Estimated by a model fitted to DFT

* InGaZnO4 in P2/m, substitutional Zr on the Ga site adjacent to a single Li interstitial, an ordered alloy: ML-predicted HSE06 binding energy of the neutral pair -0.22 eV
* sinoite (Si2N2O), F substituting for O and one O atom in place of a host N atom on neighbouring sites: ML-estimated HSE06 binding energy (positive if they attract) (F_O(-1) + O_N(+1) → F_O–O_N(0)) 1.71 eV
* monoclinic Ga2O3, Zr in place of one Ga atom beside Nb replacing a Ga atom: ML-HSE06 binding energy (positive if they attract) (Fermi level at the host's own trapped hole's level) -0.58 eV
* zinc-blende GaP in F-43m, P_Ga-P_i complex: surrogate HSE06 binding energy (positive if they attract) (P_Ga(+1) + P_i(-1) → P_Ga–P_i(0)) 2.24 eV
* 4H-SiC in P63mc, C_i defect and a single F atom replacing Si side by side: ML-predicted HSE06 binding energy (positive if they attract) (Fermi level at mid-gap) 4.45 eV
* c-Si, Se on the Si sublattice adjacent to the Fe_i defect: ML-HSE06 binding energy (positive if they attract) (Fermi level at mid-gap) 0.26 eV
* zinc-blende InP in F-43m, C on P's site next to interstitial Mn: ML-estimated HSE06 binding energy (attraction positive) for C_P(-1) + Mn_i(+2) → C_P–Mn_i(+1) 1.08 eV
* monoclinic HfO2 in P21/c, nearest-neighbour pair of a single Li atom replacing Hf and Zr occupying one Hf site: estimated HSE06 binding energy (positive if they attract) (Li_Hf(-1) + Zr_Hf(0) → Li_Hf–Zr_Hf(-1)) 0.07 eV
* diamond (carbon), substitutional Sn neighboring substitutional vanadium: surrogate DFT-HSE06 Eb for Sn(C)^{0} + vanadium(C)^{0} ⇌ (Sn(C)–vanadium(C))^{0} (energy released on pairing) -0.23 eV
* zircon-type ZrSiO4, nearest-neighbor pair of molybdenum on the silicon site and boron replacing a zirconium atom: estimated HSE06 complex binding energy, B_Zr(-1) + Mo_Si(+2) → B_Zr–Mo_Si(+1) 1.58 eV
* bixbyite In2O3, Nb occupying one In site directly beside Mg on the In sublattice: surrogate HSE06 binding energy of the complex formed via Mg_In(0) + Nb_In(+2) → Mg_In–Nb_In(+2) 0.28 eV
* m-ZrO2, Ga at a site normally held by O and the Nb-on-Zr substitution side by side: surrogate HSE06 binding energy when E_F lies at the conduction band's bottom 0.32 eV
* zinc-blende SiGe in F-43m, C_Ge substitutional defect with the C-on-Si substitution as its nearest neighbour, an ordered alloy: surrogate HSE06 energy released by the reaction C_Ge(0) + C_Si(0) + 2 e⁻ → C_Ge–C_Si(-2) -0.39 eV
* wurtzite ZnO, nearest-neighbour configuration of the Zn interstitial and Ge substituting for Zn: ML-HSE06 charge-conserving binding energy for Ge_Zn(0) + Zn_i(+2) → Ge_Zn–Zn_i(+2) 0.73 eV
* germanium, In occupying one Ge site directly beside the O-on-Ge substitution: estimated HSE06 binding energy with the Fermi level at the valence band's top 1.64 eV
* α-quartz SiO2, complex of Be in place of one Si atom and a Mg atom occupying a Si site: ML-estimated HSE06 binding energy with the Fermi level at the valence band's top 2.29 eV